a-Zr0.81Hf0.19OxNy (N/(N+O) = 0.63); ML-r2SCAN with HSE06's shift (remark: a learned potential made the glass; this method failed a lab check); estimated Tauc bandgap Eg: 2.82 eV
Ca3Sc4Pt6Rh intermetallic (space group Cmmm); ML-r2SCAN meta-GGA; modulus of elasticity in shear: 39.5 GPa
SiO2/HfO2 (amorphous, oxide dipole layer with Ga/Ce = 50/50, Ga + Ce dose: 3.6×10¹⁴ atoms/cm²); ML-r2SCAN meta-GGA (remark: a learned potential made the glass; this method failed a lab check; the HfO2 is largely crystalline); Vth shift: -0.281 V
DyBi2O4I (space group P4/mmm); ML-r2SCAN meta-GGA; hole effective mass: 0.73 mₑ
Ag (space group Fm-3m), dilute Tc solute; ML-r2SCAN meta-GGA; enthalpy of dissolution of the solute from its elemental form: 2.16 eV
magnesium zirconium silicide Mg3Zr2Si3 (space group P63/mcm), (10-12) slab; ML-r2SCAN meta-GGA; E_surf: 1.25 J m⁻²
lead scandium sulfide PbSc2S4 (space group Fdd2); ML-r2SCAN meta-GGA; me*: 1.00 mₑ
β-(AlxGa1−x)2O3 (x = 0.125)/β-Al2O3 heterojunction, coherently strained to (010)-oriented β-Ga2O3; an ML model of a dielectric-dependent hybrid + SOC (remark: this method failed a lab check); conduction-band edge of the second layer above that of the first layer: 1.79 eV
fcc palladium, dilute limit of Mg doping; ML-r2SCAN meta-GGA; enthalpy of dissolution of the solute from its elemental form: -2.21 eV
trigonal SnS2 (0001) on monoclinic Pd7Se2 (10-1); ML-r2SCAN+rVV10 (remark: this method failed a lab check); W_sep: 1.00 J m⁻²
TiC (100) contact to monolayer antimonene; ML-r2SCAN+rVV10; rigid work of separation: 0.60 J m⁻²
amorphous Ge78Si13Ti6Zn3 oxide; ML-r2SCAN meta-GGA (remark: a learned potential made the glass); total dielectric constant (electronic + ionic): 5.81